Machine-learning estimates, not calculations

estimated HSE06 run on C (Fd-3m), nearest-neighbor pair of interstitial carbon and a zinc atom occupying a carbon site finished: neutral binding energy = 4.73 eV
estimated HSE06 run on m-ZrO2, 1NN complex of an extra N atom between lattice sites with the K-on-Zr substitution finished: binding energy (positive if they attract) (K_Zr(-3) + N_i(-2) → K_Zr–N_i(-5)) = -0.84 eV
surrogate HSE06 run on zinc-blende GaP (F-43m), Ti substituting for Ga and the N-on-P substitution side by side finished: binding energy (positive if they attract) (N_P(0) + Ti_Ga(0) → N_P–Ti_Ga(0)) = 0.33 eV
ML-predicted HSE06 run on zinc-blende SiGe, vacancy left by a missing Si atom and Mg on the Si sublattice side by side, an ordered alloy finished: fixed-charge binding energy (q = -2) = 0.46 eV
ML-HSE06 run on zircon-type ZrSiO4, In occupying one Si site immediately neighbouring Mo occupying one Si site finished: binding energy for In_Si(-1) + Mo_Si(-2) → In_Si–Mo_Si(-3) = -0.39 eV
ML-predicted HSE06 run on hexagonal BN, B vacancy beside Ti at a B site finished: binding energy (positive if they attract) (Fermi level at the conduction band's bottom) = 1.49 eV
surrogate HSE06 run on bixbyite Y2O3, nearest-neighbor pair of substitutional As on the O sublattice and Al replacing an Y atom finished: pair binding energy at total charge -1 = 1.17 eV
ML-HSE06 run on 2H-MoS2, Be substituting for Mo and F substituting for S side by side finished: pair binding energy for a Fermi level at the conduction band's bottom = 1.27 eV
estimated HSE06 run on wurtzite GaN (P63mc), nearest-neighbor pair of a Ga_i interstitial and beryllium in place of one gallium atom finished: energy gain upon Be_Ga(-1) + Ga_i(+1) → Be_Ga–Ga_i(0) = 2.3 eV
ML-predicted HSE06 run on sapphire (Al2O3), Be on the Al site next to a vacancy on the O site finished: defect-pair binding energy for Be_Al(-1) + v_O(+2) → Be_Al–v_O(+1) = 2.01 eV
surrogate HSE06 run on α-quartz SiO2, Sr_Si substitutional defect paired with Sn at a site normally held by Si at nearest-neighbour distance finished: energy gain upon Sn_Si(0) + Sr_Si(-2) → Sn_Si–Sr_Si(-2) = 0.04 eV
ML-HSE06 run on In0.5Ga0.5As, with In and Ga in alternate (001) planes (the real alloy is mostly random), Be atom occupying a Ga site next to Ge at an In site finished: Fermi-level-dependent binding energy at the conduction band's bottom = 0.23 eV